formula & space group & case & method & work function [eV] \\
\hline
Cu3GaAl2Sc3 & P-1, triclinic & (010)-oriented surface & ML-r²SCAN & 3.91 \\
Ni14MnGe & P4/mmm, tetragonal & (113)-oriented surface & ML-r²SCAN & 4.83 \\